ML-r²SCAN+U predicts that SrCdNi2F8 (Cmmm, #65) has an effective mass of holes of 9 m_0.

ML-DFT-HSE06 gives substitutional Br on the Se site in LaPSe3S (P-1, #2) (remark: further charges may be stable) an ε(1+/0) − E_v of 1.3 eV.

ML-DFT-HSE06 gives the (2-1-12) surface plane of SrRhAsO6 (P312, #149) (from the bulk band edges) a VBM depth below vacuum of 6.9 eV.

ML-r²SCAN with HSE06 band edges predicts that substitutional Cl on the O site in CaZrV2O8 (I-4m2, #119) (remark: further charges may be stable) has an ε(1+/0) − E_v of 3.1 eV.